At the ML-r2SCAN level, monoclinic Cu₃Au₂ (#12) shows a predicted band-gap energy of 0.00 eV.
According to ML-r2SCAN, Ba2Y6In4Tc2RhAu2 (P4/mmm) has a predicted band-gap energy of 0.00 eV.